Learned estimates of DFT results (not simulated directly)

Task: estimate the ML-DFT (r2SCAN) result for Zr3Cr2SiRu2 [I-42d].
Answer: mean-field ordering temperature 1137 K

Task: estimate the ML-HSE06 with spin–orbit coupling result for the InSb–Zn0.5Cd0.5Se heterointerface, coherently strained to (001)-oriented InP.
Answer: predicted E_g(InSb) 0.113 eV

Q: What does ML-DFT (r2SCAN) give for Si2Mg3 [P6_3/mmc]?
A: The energy of cohesion is 2.98 eV/atom.

Task: estimate the ML-DFT (r2SCAN) result for CrMn3Pd12 [P4/mmm].
Answer: L* (CIELAB colour) 81.2

Task: estimate the ML-r2SCAN+rVV10 result for Os(0001) on Mo-ended Mo3Si(001) (A15 structure) (remark: this method failed a lab check).
Answer: contact angle 74 degrees

Q: What does ML-DFT (r2SCAN) give for Ca2Pt2Zn [Immm]?
A: The ε_2 at 3 eV excluding the intraband (Drude) term is 8.8.

Q: What does ML-DFT (r2SCAN) give for PtMg14Zn [P-3m1]?
A: The energy of the lowest plasmon mode is 11.1 eV.

Task: estimate the ML-r2SCAN+rVV10 result for LaBe2ScTe5 [P-4m2].
Answer: calculated density 5.59 g/cm3

Task: estimate the ML-r2SCAN+U result for AgGaO2 [P2/c].
Answer: phonon free energy at 298 K 28 meV/atom

Q: What does ML-r2SCAN+rVV10 give for La3Pt2Te6 [C2/m]?
A: The average interband contribution to Im(ε) in the 800–2500 nm range is 7.4.

Q: What does ML-r2SCAN+rVV10 give for BaBrF [P4/nmm]?
A: The maximum ω_LO(Γ) is 325 1/cm.

Task: estimate the ML-DFT (r2SCAN) result for Ti2Ir2Re [P4/mbm].
Answer: absorption cross section per unit volume of a small sphere in water from 700 to 1350 nm 3.56 μm²/μm³

Task: estimate the ML-DFT (r2SCAN) result for HfUMn3C2N [I4_1/amd].
Answer: volume magnetization μ_0M 0.002 T

Q: What does ML-r2SCAN+rVV10 give for KI [Cmcm]?
A: The widest phononic band gap is 0 1/cm.

Q: What does ML-r2SCAN+U give for Zn2Fe(VO4)2 [P-1] (at 300 K)?
A: The Wigner coherence term as a percentage of total κ_L is 18.5.

Task: estimate the ML-r2SCAN shifted to the HSE06 gap result for Sm3Au3Se4S2 [P2/c] (remark: 4f levels left out).
Answer: predicted absorption onset relative to the band gap 0.207 eV

Task: estimate the ML-DFT (r2SCAN) result for MnZn3Ni4Ge4 [P-3m1].
Answer: energy of cohesion 3.65 eV/atom

Task: estimate the ML-DFT (r2SCAN) result for Y5Al2Zn3Pd10Au20 [C2].
Answer: ε_2 at 2 eV excluding the intraband (Drude) term 16.5

Task: estimate the ML-hybrid DFT (HSE06) result for (HXe)(CN) [P4/mmm].
Answer: predicted energy gap including spin-orbit interaction 4.13 eV

Task: estimate the ML-r2SCAN+U result for LiVO(PO4) [P2_1/c].
Answer: paramagnetic Curie temperature θ_p -3 K

Task: estimate the ML-r2SCAN+rVV10 result for ZrW2O8 [P-3m1].
Answer: predicted volume deformation potential of the minimum direct band gap 0.04 eV

Q: What does ML-DFT (r2SCAN) give for KLaO2 [R-3m]?
A: The optical reflectivity at photon energies below E_g is 0.091.

Task: estimate the ML-DFT (r2SCAN) result for LaCoPdP2 [P4/nmm].
Answer: RMS Fermi velocity 4.81 ×10⁵ m/s

Task: estimate the ML-HSE06 with spin–orbit coupling result for the MgSe0.8125Te0.1875–InAs0.9375Sb0.0625 heterointerface, coherently strained to (001)-oriented GaSb.
Answer: predicted E_g(InAs0.9375Sb0.0625) 0.195 eV